# Surrogate-model predictions for possibly hypothetical materials (not first-principles results)

When amorphous Ge8Te6Se86 is calculated with ML-r2SCAN with HSE06's shift (remark: a learned potential made the glass; this method failed a lab check), the estimated band gap energy by the Tauc method is 1.39 eV.